formula	symmetry	functional	spontaneous magnetization [T]
MgCo₂O₄	P2₁/c	ML-r2SCAN+U	0.000
Y2Ni3Ge5	Ibam	ML-r²SCAN	0.021